# Neural-network predictions for known or invented materials (not simulated directly)

Calculations on the (20-21) facet of AlC<sub>2</sub>GaTa<sub>4</sub> (space group P-6m2, no. 187) with an ML model of the study of adsorption in HSE06+D4 (starting from r2SCAN's structures) yield a ΔE<sub>ads</sub> of O (HSE06-D4) of -2.35 eV. With an ML model of the study of adsorption in HSE06+D4 (starting from r2SCAN's structures), we obtain for the (010) facet of Ag<sub>5</sub>Au<sub>4</sub>In<sub>2</sub> (space group Cc, no. 9) a ΔE<sub>ads</sub> of Cl (HSE06-D4) of -0.93 eV.